iron-molybdenum-tungsten-phosphorus glass (77 at.% Fe, 12 at.% Mo, 3 at.% W and 8 at.% P); ML-r2SCAN (remark: a learned potential made the glass); density: 8.3 g/cm³
amorphous indium-antimony-tellurium (37 at.% In, 25 at.% Sb and 38 at.% Te); ML-r2SCAN+rVV10 (remark: a learned potential made the glass); density: 6.1 g/cm³
amorphous lanthanum-indium-selenium (25 at.% La, 4 at.% In and 71 at.% Se); ML-r2SCAN+rVV10 (remark: a learned potential made the glass); density: 5.5 g/cm³
amorphous Zr$_{28}$La$_4$Ta$_{1.7}$O$_{66.3}$; ML-r2SCAN+rVV10 (remark: a learned potential made the glass); density: 5.8 g/cm³
molybdenum-tantalum glass (52 at.% Mo and 48 at.% Ta); ML-r2SCAN (remark: a learned potential made the glass); density: 13.3 g/cm³
amorphous B$_{20.8}$Bi$_{19.2}$O$_{60}$; ML-r2SCAN+rVV10 (remark: a learned potential made the glass); density: 6.3 g/cm³
amorphous La$_{12.3}$Zr$_{11.9}$Sr$_{8.8}$Hf$_{5.4}$O$_{61.7}$; ML-r2SCAN+rVV10 (remark: a learned potential made the glass); density: 6.0 g/cm³
amorphous Zr$_{24.3}$Al$_{10.9}$O$_{64.9}$; ML-r2SCAN+rVV10 (remark: a learned potential made the glass); density: 4.9 g/cm³